Surrogate-model predictions

[ML-predicted hybrid DFT (HSE06)] α-alumina [R-3c], complex formed by a nickel atom occupying an aluminum lattice site and a tin atom occupying an aluminum lattice site (Ni_Al–Sn_Al): E_bind (positive if bound) for neutral pair from neutral constituents = 4.44 eV
[estimated hybrid DFT (HSE06)] beta-gallium oxide, complex formed by a carbon atom occupying an oxygen lattice site and a fluorine interstitial defect (C_O–F_i): E_bind (positive if bound) for neutral pair from neutral constituents = 2.06 eV
[ML-hybrid DFT (HSE06)] β-silicon nitride, complex formed by a nitrogen monovacancy and a silicon monovacancy (V_N–V_Si): E_bind (positive if bound) for V_N⁰ + V_Si²⁻ ⇌ (V_N-V_Si)²⁻ = 4.39 eV
[surrogate hybrid DFT (HSE06)] silicon, complex formed by substitutional silver and a vanadium interstitial defect: E_bind (positive if bound) for Ag_Si⁰ + vanadium_i²⁺ ⇌ (Ag_Si-vanadium_i)²⁺ = 1.06 eV
[estimated hybrid DFT (HSE06)] rutile tin dioxide [P42/mnm], complex formed by a lanthanum atom occupying a tin lattice site and a chlorine interstitial defect (La_Sn–Cl_i): E_bind (positive if bound) for La_Sn⁻ + Cl_i⁺ ⇌ (La_Sn-Cl_i)⁰ = 0.91 eV
[surrogate hybrid DFT (HSE06)] magnesium oxide, complex formed by a nickel atom occupying a magnesium lattice site and a cobalt interstitial defect (Ni_Mg–Co_i): E_bind (positive if bound) for Ni_Mg⁻ + Co_i⁰ ⇌ (Ni_Mg-Co_i)⁻ = 1.22 eV
[estimated hybrid DFT (HSE06)] gallium arsenide, complex formed by an aluminum atom occupying a gallium lattice site and a cadmium atom occupying a gallium lattice site (Al_Ga–Cd_Ga): E_bind (positive if bound) for Al_Ga⁰ + Cd_Ga⁻ ⇌ (Al_Ga-Cd_Ga)⁻ = 0.01 eV
[surrogate hybrid DFT (HSE06)] rhombohedral lanthanum aluminate, complex formed by a beryllium atom occupying an aluminum lattice site and a cadmium atom occupying a lanthanum lattice site (Be_Al–Cd_La): E_bind (positive if bound) for neutral pair from neutral constituents = 0.64 eV
[ML-predicted hybrid DFT (HSE06)] zinc-blende ZnS, complex formed by a niobium atom occupying a zinc lattice site and a strontium atom occupying a zinc lattice site (Nb_Zn–Sr_Zn): E_bind (positive if bound) for Fermi energy at the conduction band edge = 0.09 eV
[estimated hybrid DFT (HSE06)] 4H-SiC [P63mc], Ba on Si's site next to interstitial Cl: E_bind (positive if bound) for neutral pair from neutral constituents = 3.28 eV
[ML-predicted hybrid DFT (HSE06)] germanium, complex formed by substitutional zinc and an oxygen interstitial defect (Zn_Ge–O_i): E_bind (positive if bound) for neutral pair from neutral constituents = 0.21 eV
[estimated hybrid DFT (HSE06)] monoclinic zirconia [P21/c], complex formed by a zirconium monovacancy and a fluorine interstitial defect (V_Zr–F_i): E_bind (positive if bound) for V_Zr⁴⁻ + F_i⁻ ⇌ (V_Zr-F_i)⁵⁻ = 0.09 eV
[estimated hybrid DFT (HSE06)] gallium nitride, complex formed by a manganese atom occupying a gallium lattice site and a phosphorus atom occupying a nitrogen lattice site (Mn_Ga–P_N): E_bind (positive if bound) for Fermi energy at mid-gap = 0.64 eV
[ML-estimated hybrid DFT (HSE06)] C [Fd-3m], I on C's site next to interstitial C: E_bind (positive if bound) for Fermi energy at the valence band edge = 0.66 eV
[ML-predicted hybrid DFT (HSE06)] anatase titanium dioxide [I41/amd], complex formed by an iodine atom occupying an oxygen lattice site and an oxygen monovacancy (I_O–V_O): E_bind (positive if bound) for neutral pair from neutral constituents = 0.3 eV
[estimated hybrid DFT (HSE06)] hafnon (hafnium silicate), complex formed by an iron atom occupying a silicon lattice site and a molybdenum atom occupying a hafnium lattice site (Fe_Si–Mo_Hf): E_bind (positive if bound) for Fe_Si⁻ + Mo_Hf⁰ ⇌ (Fe_Si-Mo_Hf)⁻ = 0.38 eV